Properties predicted by machine learning for known or invented materials (not simulated directly)

[ML-r²SCAN] AlBa electrode on a-Al2O3, with 2 O/nm² at the interface (remark: a learned potential made the glass; this method failed a lab check): effective work function (EWF) = 3.2 eV
[ML-r2SCAN+U] LuGaTeO6 [P312]: G = 85 GPa
[an ML model of a learned potential] amorphous 32.2Al2O3–56.2SiO2–4.8Sc2O3–6.8MgO (mol%): density = 2.6 g cm⁻³
[ML-r2SCAN+rVV10] PbTb4Te3 [Pm-3m]: compression modulus = 66 GPa
[ML-r2SCAN+rVV10] Rb4BrCl3 [Cmmm]: conduction-band effective mass = 0.4 m0
[ML-GGA-PBEsol] Y4TiN4 [I4/m]: electrical resistivity at 300 K = 42 μΩ·cm
[ML-r²SCAN] Bi3W2SbO12 [P1]: predicted band gap = 2.3 eV
[ML-r2SCAN+rVV10] Pt(111) on a HfN(001) substrate (remark: this method failed a lab check): work of separation = 4.5 J/m2
[ML-r2SCAN+rVV10] amorphous Hf84Sr16 oxynitride with 47% N (remark: a learned potential made the glass): E-modulus = 134 GPa
[ML-r²SCAN] K8CdGaFe2SbTe7 [P-1]: E_f = -0.9 eV/atom
[ML-r²SCAN] MnP2O6 [Cc] (remark: without LO-TO splitting): highest optical phonon frequency at Γ = 1276 1/cm
[ML-HSE] γ-GdH3 (01-11) surface, from the bulk band edges: ionization potential = 4.3 eV